Values estimated by a neural network for materials that may not exist (not first-principles results)

## AlIn₂MnSe₆ (C2/c)
ML-HSE06 results
estimated VBM–CBM gap: 0.09 eV

## HgPbRb₂I₆ (P1)
ML-r2SCAN+rVV10 results
average electron effective mass: 0.62 m₀

## zinc gallate (ZnGa₂O₄) (P4₁22)
ML-r2SCAN, quasi-harmonic to first order results
αV/3 at 300 K (r2SCAN): 6.5 ×10⁻⁶ K⁻¹

## (001) TlIn₂As₃ surface (I4̄m2)
ML-r2SCAN+rVV10 results
surface energy per unit area: 0.65 J m⁻²

## CoMg₂O₃Br (P2₁/m)
ML-HSE06 results
ε_inf: 4.00

## (101) Cu₁₁Cs₆I₆Br₁₄ surface (Pm)
ML-r2SCAN results
E_vac − E_VBM: 5.02 eV

## MnNb on amorphous HfO2
ML-r2SCAN results
remark: a learned potential made the glass; this method failed a lab check
effective gate work function φm,eff: 3.78 eV

## Cu2O (Pn-3m), interstitial H
ML-r2SCAN results
remark: further charges may be stable
(1+/0) charge transition level above the VBM: 0.71 eV

## Mg8Zn4Hg3O15 (I41/amd)
ML-r2SCAN results
estimated VBM–CBM gap: 0.70 eV

## In₄HgAs₄S (R3m)
ML-HSE06 results
estimated VBM–CBM gap: 0.29 eV

## β-(In₀.₁₂₅Ga₀.₈₇₅)₂O₃/β-Al₀.₇₅In₀.₅Ga₀.₇₅O₃ heterostructure on a (001) β-Al₀.₅In₀.₅GaO₃ substrate
an ML model of a dielectric-dependent hybrid+SOC results
remark: this method failed a lab check
conduction band step from β-In₀.₂₅Ga₁.₇₅O₃ to β-Al₀.₇₅In₀.₅Ga₀.₇₅O₃: 0.26 eV

## a-Se₆₉Ge₁₄Sn₁₂Te₅
ML-r2SCAN+rVV10 results
remark: a learned potential made the glass
E_form: -0.16 eV atom⁻¹

## (110) V₃ScC₂ surface (Imma)
ML-r2SCAN+rVV10 results
work function Φ: 3.71 eV

## (001) Ir₃Al₅ surface (P4/mmm)
ML-r2SCAN results
work function Φ: 3.33 eV

## (011̄) Sr₃Te₄O₁₁ surface (P1̄)
ML-r2SCAN+rVV10 results
E_vac − E_VBM: 5.74 eV

## (202̄1) Sr₃HI₅ surface (P6̄m2)
ML-r2SCAN+rVV10 results
surface energy per unit area: 0.31 J m⁻²

## barium zincate (BaZnO₂) (P3₁21), substitutional La impurity at the Ba site (La_Ba)
ML-DD-RSH-CAM results
remark: further charges may be stable
(1+/0) charge transition level above the VBM: 5.41 eV

## sodium gallate (NaGaO₂) (Fd3̄m)
ML-r2SCAN, quasi-harmonic to first order results
αV/3 at 300 K (r2SCAN): 13.4 ×10⁻⁶ K⁻¹

## TiSc₃B₈ (P6/mmm)
ML-r2SCAN, quasi-harmonic to first order results
αV/3 at 300 K (r2SCAN): 6.0 ×10⁻⁶ K⁻¹

## W₃KCsO₈F₄ (P1̄)
ML-r2SCAN results
average electron effective mass: 3.9 m₀

## ThO₂(110) with a Nb(110) overlayer
ML-r2SCAN+rVV10 with HSE06 band edges results
Schottky barrier height for electrons: 1.92 eV

## FeB₄ on top of AlN(0001)
ML-r2SCAN results
interfacial energy σ: 2.30 J m⁻²

## Sn₃Nb₆C₄ (P3̄1m)
ML-r2SCAN results
modulus of elasticity in shear: 76 GPa

## LuO(PO3) (I-4)
ML-r2SCANh results
estimated VBM–CBM gap: 6.94 eV